# Neural-network predictions for real and hypothetical materials

We ran ML-r²SCAN+rVV10 with HSE06 band edges on the NaCl(001) (rock salt type)/Pt(001) interface and found that its φ$_{Bn}$ is 3.4 eV.

We ran ML-r²SCAN+rVV10 with HSE06 band edges on the MgF$_{2}$(100) (rutile type)/Co(0001) interface and found that its φ$_{Bn}$ is 3.0 eV.

We ran ML-r²SCAN+rVV10 with HSE06 band edges on Ir(001) on SrO-ended SrTiO3(001) (cubic perovskite structure) and found that its φ$_{Bn}$ is 1.0 eV.

When the CaTiO$_{3}$(100) (orthorhombic perovskite type)/Cu(001) interface is calculated with ML-r²SCAN+rVV10 with HSE06 band edges, the φ$_{Bn}$ is 0.2 eV.

When the NaTaO$_{3}$(120) (orthorhombic perovskite type)/CuPd(110) interface is calculated with ML-r²SCAN+rVV10 with HSE06 band edges, the φ$_{Bn}$ is 0.5 eV.

We ran ML-r²SCAN+rVV10 with HSE06 band edges on the ZrO$_{2}$(100) (polar orthorhombic hafnia structure)/K(110) interface and found that its φ$_{Bn}$ is 0.6 eV.

When Ni(001) on ZnF2(110) (rutile structure) is calculated with ML-r²SCAN+rVV10 with HSE06 band edges, the φ$_{Bn}$ is 1.7 eV.

When Ba(110) on YF3(010) (β-YF3 structure) is calculated with ML-r²SCAN+rVV10 with HSE06 band edges, the φ$_{Bn}$ is 2.0 eV.

We ran ML-r²SCAN+rVV10 with HSE06 band edges on the Ca-terminated CaZrO$_{3}$(010) (orthorhombic perovskite type)/AgMg(110) interface and found that its φ$_{Bn}$ is 1.6 eV.

We ran ML-r²SCAN+rVV10 with HSE06 band edges on the Ca-terminated CaTiO$_{3}$(010) (orthorhombic perovskite type)/Sn(100) interface and found that its φ$_{Bn}$ is 0.8 eV.

When the Li$_{3}$PO$_{4}$(010) (lithiophosphate type)/K(110) interface is calculated with ML-r²SCAN+rVV10 with HSE06 band edges, the φ$_{Bn}$ is 2.4 eV.

We ran ML-r²SCAN+rVV10 with HSE06 band edges on the BeO(11$\bar{2}$0) (wurtzite type)/Pd(001) interface and found that its φ$_{Bn}$ is 5.6 eV.

We ran ML-r²SCAN+rVV10 with HSE06 band edges on the KCl(110) (rock salt type)/TiN(001) interface and found that its φ$_{Bn}$ is 1.6 eV.

When the Ga$_{2}$O$_{3}$(010) (β-gallia structure)/Ru(0001) interface is calculated with ML-r²SCAN+rVV10 with HSE06 band edges, the φ$_{Bn}$ is 1.1 eV.

When the LaInO$_{3}$(100) (orthorhombic perovskite type)/W(110) interface is calculated with ML-r²SCAN+rVV10 with HSE06 band edges, the φ$_{Bn}$ is 0.8 eV.

We ran ML-r²SCAN+rVV10 with HSE06 band edges on the YTaO$_{4}$($\bar{1}$11) (M′-fergusonite type)/Ce(111) interface and found that its φ$_{Bn}$ is 1.1 eV.

When Ce(111) on ZrO2(110) (polar orthorhombic hafnia structure) is calculated with ML-r²SCAN+rVV10 with HSE06 band edges, the φ$_{Bn}$ is 1.1 eV.

We ran ML-r²SCAN+rVV10 with HSE06 band edges on the YTaO$_{4}$(010) (M′-fergusonite type)/Rh(001) interface and found that its φ$_{Bn}$ is 1.6 eV.

We ran ML-r²SCAN+rVV10 with HSE06 band edges on the YPO$_{4}$(100) (zircon type)/TiAl(101) interface and found that its φ$_{Bn}$ is 3.1 eV.

When the LaOBr(001) (matlockite type)/TiN(001) interface is calculated with ML-r²SCAN+rVV10 with HSE06 band edges, the φ$_{Bn}$ is 0.5 eV.

When the TiO$_{2}$(101) (rutile structure)/Cu(001) interface is calculated with ML-r²SCAN+rVV10 with HSE06 band edges, the φ$_{Bn}$ is 0.4 eV.

We ran ML-r²SCAN+rVV10 with HSE06 band edges on W(110) on BaO(110) (rock salt structure) and found that its φ$_{Bn}$ is 0.0 eV.

We ran ML-r²SCAN+rVV10 with HSE06 band edges on the GeO$_{2}$(110) (rutile structure)/Sc(0001) interface and found that its φ$_{Bn}$ is 0.3 eV.

We ran ML-r²SCAN+rVV10 with HSE06 band edges on the KMgF$_{3}$(110) (cubic perovskite type)/Au(001) interface and found that its φ$_{Bn}$ is 4.2 eV.